Surrogate-model predictions

P-6m2 WN(10-10) on P-3m1 Mg3Sb2(10-11); ML-predicted r2SCAN+rVV10 (remark: this method failed a lab check: work of separation); ideal work of separation: 0.72 J m-2
ZrAl$_3$(001)/tetragonal GeO$_2$(100) junction; ML-predicted r2SCAN+rVV10 (remark: this method failed a lab check: work of separation); ideal work of separation: 2.76 J m-2
VH$_2$(110)/IrGe(001) junction; ML-predicted r2SCAN+rVV10; ideal work of separation: 2.37 J m-2
Cu(111)/Bi$_2$O$_2$S(110) junction; ML-predicted r2SCAN+rVV10 (remark: this method failed a lab check: work of separation); ideal work of separation: 0.81 J m-2
V$_3$S(110)/Nb$_4$N$_5$(001) junction; ML-predicted r2SCAN+rVV10; ideal work of separation: 2.44 J m-2
P63/mmc Ho(0001) on Ibam Ba2ZnAs2(110); ML-predicted r2SCAN+rVV10 (remark: this method failed a lab check: work of separation); ideal work of separation: 1.37 J m-2
Os(0001)/IrO$_2$(110) (rutile type); ML-predicted r2SCAN+rVV10 (remark: this method has passed no lab check, and failed one on pairs that react); ideal work of separation: 2.65 J m-2
rhombohedral InSe(0001)/cubic HfO$_2$(111) junction; ML-predicted r2SCAN+rVV10; ideal work of separation: 0.27 J m-2
Pt(001)/RuB$_2$(210) (ruthenium diboride type); ML-predicted r2SCAN+rVV10 (remark: this method has passed no lab check, and failed one on pairs that react); ideal work of separation: 4.39 J m-2
SrNb$_4$O$_6$(001)/ZrRu(100) junction; ML-predicted r2SCAN+rVV10; ideal work of separation: 2.3 J m-2
Bi$_2$Te$_2$S(0001)/Lu$_2$Si$_2$O$_7$(010) junction; ML-predicted r2SCAN+rVV10; ideal work of separation: 0.43 J m-2
Na(110)/Mg-terminated MgB$_2$(0001) (aluminium diboride type); ML-predicted r2SCAN+rVV10 (remark: this method has passed no lab check, and failed one on pairs that react); ideal work of separation: 0.8 J m-2
TiAl(001)/t-HfO$_2$(001) junction; ML-predicted r2SCAN+rVV10 (remark: this method failed a lab check: work of separation); ideal work of separation: 2.58 J m-2
Pm-3m ScAl3(111) on Pmmn CrSBr(001); ML-predicted r2SCAN+rVV10 (remark: this method failed a lab check: work of separation); ideal work of separation: 0.27 J m-2
Cu$_2$SnTe$_3$(101)/CaMg$_2$N$_2$(0001) junction; ML-predicted r2SCAN+rVV10 (remark: this method failed a lab check: work of separation); ideal work of separation: 0.67 J m-2
Sc$_3$InN(110)/TaB$_2$(10-11) junction; ML-predicted r2SCAN+rVV10; ideal work of separation: 2.58 J m-2